Estimates for ideal, clean interfaces

ML-r²SCAN+rVV10 gives SrTa4O11(10-12) with a TaC(100) overlayer (remark: this method failed a lab check: work of separation) a work of separation per unit area of 1.25 J/m².

ML-r²SCAN+rVV10 predicts that BeSiN2(100) with a FeAl3Si2(100) overlayer (remark: this method failed a lab check: work of separation) has a work of separation per unit area of 2.63 J/m².

ML-r²SCAN+rVV10 predicts that Pm-3m LaZn(110) on P42/mnm ZnF2(100) (remark: this method failed a lab check: work of separation) has a work of separation per unit area of 2.45 J/m².

ML-r²SCAN+rVV10 gives CoGa(110) with a VB(111) overlayer a work of separation per unit area of 3.78 J/m².

ML-r²SCAN+rVV10 predicts that BaTe(100) with a Ta2B(001) overlayer (remark: this method failed a lab check: work of separation) has a work of separation per unit area of 1.17 J/m².

ML-r²SCAN+rVV10 gives Sb2Te2Se(0001) with a Ru(10-11) overlayer (remark: this method failed a lab check: work of separation) a work of separation per unit area of 2.14 J/m².

ML-r²SCAN+rVV10 predicts that Mg2Si(110) with a PtSn2(110) overlayer (remark: this method failed a lab check: work of separation) has a work of separation per unit area of 1.76 J/m².

ML-r²SCAN+rVV10 gives I4/mcm Ta2B(101) on P63/mmc Zr2InN(0001) a work of separation per unit area of 4.26 J/m².

ML-r²SCAN+rVV10 predicts that SiGe(110) with a Ni3S2(01-12) overlayer (remark: this method failed a lab check: work of separation) has a work of separation per unit area of 2.8 J/m².

ML-r²SCAN+rVV10 predicts that LiCoO2(0001) with a Cu3Al(100) overlayer (remark: this method failed a lab check: work of separation) has a work of separation per unit area of 0.92 J/m².

ML-r²SCAN+rVV10 predicts that Na3OCl(110) with a TiAl3(101) overlayer (remark: this method failed a lab check: work of separation) has a work of separation per unit area of 1.37 J/m².

ML-r²SCAN+rVV10 gives TaB2(0001) with an YGe(001) overlayer a work of separation per unit area of 3.05 J/m².

ML-r²SCAN+rVV10 gives cubic GeTe(100) with a ZrC(100) overlayer (remark: this method failed a lab check: work of separation) a work of separation per unit area of 1.35 J/m².

ML-r²SCAN+rVV10 predicts that LuPO4(110) with a Pa(101) overlayer (remark: this method failed a lab check: work of separation) has a work of separation per unit area of 1.52 J/m².

ML-r²SCAN+rVV10 predicts that O-ended delafossite-type PdCoO2(0001) covered by Ag(001) (remark: this method has passed no lab check, and failed one on pairs that react) has an interface separation energy of 2.55 J/m².

ML-r²SCAN+rVV10 predicts that YbIn(100) with a Ti3InN(110) overlayer has a work of separation per unit area of 3.02 J/m².

ML-r²SCAN+rVV10 predicts that NaCl(110) with an AlInN2(110) [wurtzite (10-10)] overlayer has a work of separation per unit area of 1.18 J/m².

ML-r²SCAN+rVV10 gives Ca-ended orthorhombic perovskite-type CaTiO3(010) covered by Ni(111) (remark: this method failed a lab check: a work of adhesion's change between two substrates) an interface separation energy of 1.19 J/m².

ML-r²SCAN+rVV10 predicts that LiCl(100) with an Y2C(0001) overlayer (remark: this method failed a lab check: work of separation) has a work of separation per unit area of 0.3 J/m².

ML-r²SCAN+rVV10 gives I41/amd Sn(101) on P-3m1 AgScSe2(10-10) (remark: this method failed a lab check: work of separation) a work of separation per unit area of 0.77 J/m².

ML-r²SCAN+rVV10 predicts that YOF(0001) with a PbI2(0001) overlayer has a work of separation per unit area of 0.21 J/m².

ML-r²SCAN+rVV10 predicts that TlCl(110) with a LaTaO4(100) overlayer has a work of separation per unit area of 0.95 J/m².

ML-r²SCAN+rVV10 predicts that P6/mmm YCu5(0001) on F-43m ScNiBi(110) (remark: this method failed a lab check: work of separation) has a work of separation per unit area of 2.46 J/m².

ML-r²SCAN+rVV10 gives MoO3(100) with a cubic ZnS(100) overlayer a work of separation per unit area of 0.47 J/m².

ML-r²SCAN+rVV10 predicts that YP(100) with a NbIr3(111) overlayer has a work of separation per unit area of 2.72 J/m².

ML-r²SCAN+rVV10 gives Pnma HfSi(001) on Fm-3m Pt(111) a work of separation per unit area of 4.88 J/m².

ML-r²SCAN+rVV10 gives Lu(10-10) with a PtSi(101) overlayer a work of separation per unit area of 3.79 J/m².

ML-r²SCAN+rVV10 predicts that GeSe(100) with a RuAl2(001) overlayer has a work of separation per unit area of 1.04 J/m².

ML-r²SCAN+rVV10 gives TaN(10-11) [P-62m] with an YRh2(110) overlayer a work of separation per unit area of 3.41 J/m².

ML-r²SCAN+rVV10 predicts that SrNbO3(100) with a CoGe2(201) overlayer has a work of separation per unit area of 2.24 J/m².

ML-r²SCAN+rVV10 gives AgAlSe2(103) with a Pt(100) overlayer (remark: this method failed a lab check: work of separation) a work of separation per unit area of 2.34 J/m².

ML-r²SCAN+rVV10 predicts that Y-ended aluminium diboride-type YB2(0001) covered by Fe(110) (remark: this method has passed no lab check, and failed one on pairs that react) has an interface separation energy of 3.24 J/m².